Approximate values from a learned model for materials that may not exist:

[ML-r2SCAN] La2Pt4Mg3Ge (space group #115): interband ε2 (3 eV) = 10.3
[ML-r2SCAN] Zr6Sc18Cu20Ir3Ru (space group R-3m): interband ε2 (3 eV) = 11.5
[ML-r2SCAN] Ca6P5C2 (space group #59): interband ε2 (3 eV) = 6.95
[ML-r2SCAN] PtPdNiIn (space group #47): interband ε2 (3 eV) = 10.9
[ML-r2SCAN] TiIrPtZn (space group #99): interband ε2 (3 eV) = 19.9
[ML-r2SCAN] Tc3Al2 (space group #129): interband ε2 (3 eV) = 24.8
[ML-r2SCAN] Ti2Pd9Sb (space group P4/mmm): interband ε2 (3 eV) = 20.5
[ML-r2SCAN] Sc6CGa2Br2 (space group #12): interband ε2 (3 eV) = 9.2